niobium manganese iron silicide (Nb2MnFe2Si) in Cmcm / ML-r2SCAN meta-GGA / predicted Eg 0.00 eV
orthorhombic antimony selenide (100) grown on orthorhombic ScAlN2 (110) [wurtzite (10-10)] / ML-r2SCAN+rVV10 with HSE06 band edges / valence band step from ScAlN2 to Sb2Se3 0.83 eV
V4Se5 in P42/nmc / ML-r2SCAN meta-GGA (remark: without LO-TO splitting) / highest optical phonon frequency at Γ 306 cm⁻¹
cobalt aluminide (110)–calcium fluoride (110) (fluorite structure) interface / ML-r2SCAN+rVV10 (remark: this method failed a lab check) / separation work 0.53 J m-2
nickel on cadmium telluride (110) / ML-r2SCAN meta-GGA / interfacial energy 1.29 J m-2
monolayer zirconium nitride chloride on a zinc (0001) electrode / ML-r2SCAN+rVV10 with HSE06 band edges (remark: this method failed a lab check) / Ec − EF at the interface 0.20 eV
bilayer IrOI / ML-r2SCAN+rVV10 (remark: this method failed a lab check) / work of adhesion (Wad) 0.309 J m-2
cesium rubidium actinium fluoride (CsRb2AcF6) in C2/m, (112)-oriented surface / ML-r2SCAN+rVV10 / specific surface energy 0.32 J m-2